Surrogate-model predictions

{"compound": "Sr (111) in contact with β-NaFeO2-structured LiGaO2 (010)", "method": "ML-r²SCAN+rVV10", "remark": "this method failed a lab check: a work of adhesion's change between two substrates", "interfacial cleavage energy [J m-2]": 2}
{"compound": "YMg (110)/CrSi2 (10-10) junction", "method": "ML-r²SCAN+rVV10", "remark": "this method failed a lab check: work of separation", "work of separation (WoS) [J m-2]": 3}
{"compound": "YMg (110)/ScB2 (10-11) junction", "method": "ML-r²SCAN+rVV10", "work of separation (WoS) [J m-2]": 2.4}
{"compound": "In6S7 (101)/InSe (0001) [P-6m2] junction", "method": "ML-r²SCAN+rVV10", "work of separation (WoS) [J m-2]": 0.2}
{"compound": "Fm-3m Cu(100) on I4/mcm Cr5B3(001)", "method": "ML-r²SCAN+rVV10", "work of separation (WoS) [J m-2]": 4}
{"compound": "Fm-3m VN(100) on Cmcm NiB(111)", "method": "ML-r²SCAN+rVV10", "work of separation (WoS) [J m-2]": 1.7}
{"compound": "SiTe2 (10-10)/MgTi2O5 (001) junction", "method": "ML-r²SCAN+rVV10", "remark": "this method failed a lab check: work of separation", "work of separation (WoS) [J m-2]": 0.3}
{"compound": "Pd (110)/Sc2O2S (0001) junction", "method": "ML-r²SCAN+rVV10", "remark": "this method failed a lab check: work of separation", "work of separation (WoS) [J m-2]": 1.2}
{"compound": "P4/mmm BaNb4O6(100) on P63/mmc YSF(10-10)", "method": "ML-r²SCAN+rVV10", "remark": "this method failed a lab check: work of separation", "work of separation (WoS) [J m-2]": 1}
{"compound": "Ti2O (01-11)/NdMg2 (110) junction", "method": "ML-r²SCAN+rVV10", "work of separation (WoS) [J m-2]": 2.1}
{"compound": "ZnO (10-10)/Mg2SiO4 (100) junction", "method": "ML-r²SCAN+rVV10", "work of separation (WoS) [J m-2]": 1.4}
{"compound": "R-3m B13C2(0001) on R-3 MgPSe3(0001)", "method": "ML-r²SCAN+rVV10", "remark": "this method failed a lab check: work of separation", "work of separation (WoS) [J m-2]": 1.7}
{"compound": "YPd3 (111)/Ni3B (010) junction", "method": "ML-r²SCAN+rVV10", "work of separation (WoS) [J m-2]": 3.8}
{"compound": "Ibam Ba2ZnBi2(110) on R-3m RbErS2(0001)", "method": "ML-r²SCAN+rVV10", "work of separation (WoS) [J m-2]": 0.6}
{"compound": "Os (0001)/Nb2GaC (10-10) junction", "method": "ML-r²SCAN+rVV10", "work of separation (WoS) [J m-2]": 2.9}
{"compound": "PtGe (001)/Sr3V2O8 (01-12) junction", "method": "ML-r²SCAN+rVV10", "remark": "this method failed a lab check: work of separation", "work of separation (WoS) [J m-2]": 1}